Output of a DFT surrogate for possibly hypothetical materials

[ML-r²SCAN] CuTi4Se8 in F-43m: rms electron group velocity at E_F = 2.59 ×10⁵ m/s
[ML-r²SCAN] Tm2Cu3Ga2 in C2/m: rms electron group velocity at E_F = 4.56 ×10⁵ m/s
[ML-r²SCAN] Ba6Sr5Ca9Pt5 in R3m: rms electron group velocity at E_F = 2.30 ×10⁵ m/s
[ML-r²SCAN] MgLaAu2Ge2 in R-3c: rms electron group velocity at E_F = 6.52 ×10⁵ m/s
[ML-r²SCAN] La3Cu4Pd in P42/mmc: rms electron group velocity at E_F = 3.93 ×10⁵ m/s
[ML-r²SCAN] Ba2RhAgN in P4/mmm: rms electron group velocity at E_F = 6.30 ×10⁵ m/s
[ML-r²SCAN] Sn4Fe3 in P6/mmm: rms electron group velocity at E_F = 5.79 ×10⁵ m/s
[ML-r²SCAN] Cu3Ag3Sb2 in P4/nbm: rms electron group velocity at E_F = 8.9 ×10⁵ m/s
[ML-r²SCAN] LaMgCu in Pnma: rms electron group velocity at E_F = 3.27 ×10⁵ m/s
[ML-r²SCAN+rVV10] RbReBr6 in C2/c: rms electron group velocity at E_F = 1.35 ×10⁵ m/s
[ML-r²SCAN] Ba2RuGa3 in P63/mmc: rms electron group velocity at E_F = 3.76 ×10⁵ m/s
[ML-r²SCAN] CuAl4Sr in Immm: rms electron group velocity at E_F = 7.55 ×10⁵ m/s
[ML-r²SCAN] Hf3ZrN in Cm: rms electron group velocity at E_F = 2.22 ×10⁵ m/s
[ML-r²SCAN] Sr8CuSc2 in C2/m: rms electron group velocity at E_F = 2.04 ×10⁵ m/s
[ML-r²SCAN] Ba2IrIn3 in P-3m1: rms electron group velocity at E_F = 4.15 ×10⁵ m/s
[ML-r²SCAN+rVV10] Mg3PdBi in Cmcm: rms electron group velocity at E_F = 7.73 ×10⁵ m/s
[ML-r²SCAN] Mg2U14Nb7V in P21/m: rms electron group velocity at E_F = 1.51 ×10⁵ m/s
[ML-r²SCAN] CaPtP2 in Cmcm: rms electron group velocity at E_F = 7.65 ×10⁵ m/s
[ML-r²SCAN] Sc3Mg2Zr3 in Immm: rms electron group velocity at E_F = 2.26 ×10⁵ m/s
[ML-r²SCAN] Sr2CuPN in P21/m: rms electron group velocity at E_F = 3.14 ×10⁵ m/s
[ML-r²SCAN] Zr2RuAu in Amm2: rms electron group velocity at E_F = 3.63 ×10⁵ m/s
[ML-r²SCAN+rVV10] Cs6BaPdAu10 in P63/mmc: rms electron group velocity at E_F = 4.69 ×10⁵ m/s
[ML-r²SCAN] Ta7Ti4VGe6C6 in R3m: rms electron group velocity at E_F = 4.44 ×10⁵ m/s
[ML-r²SCAN] Sr9Ni2Rh12C24 in C2/m: rms electron group velocity at E_F = 2.30 ×10⁵ m/s